Predictions of a model fitted to DFT for real and hypothetical materials (not simulated directly)

1. amorphous Hf52Si42Al6 oxide: ML-r2SCAN with HSE06's shift (remark: a learned potential made the glass; this method failed a lab check) estimated band gap energy by the Tauc method 5.9 eV
2. orthorhombic BaLaAgTe₃(2 1 0) surface [Pnma, #62]: ML-r2SCAN+rVV10 specific surface energy 0.5 J/m²
3. monoclinic silver vanadium oxide (Ag₂V₄O₁₁) [C2/m, #12], manganese substitutional on vanadium (Mn_{V}): ML-HSE06 (remark: further charges may be stable) (+1/0) defect level above the top of the valence band 0.0 eV
4. triclinic C₁₈H₄F₄N₄S₄ [P-1, #2]: ML-HSE06 estimated electronic band gap 1.8 eV
5. Pd2Ga3 [P-3m1], Ga and Pd on each other's sites, charge: 0: ML-r²SCAN formation energy of a pair of neighbouring anti-site defects 1.5 eV
6. AuBi2 [Pa-3]: ML-r2SCAN+rVV10 plasma energy 4.9 eV
7. Td-WTe₂/1L MoSi₂N₄ contact: ML-r2SCAN+rVV10 rigid work of separation 0.3 J/m²
8. monoclinic Zn₂Sc₃VO₈ [C2/m, #12]: ML-r2SCAN+U and HSE06 static dielectric constant κ 14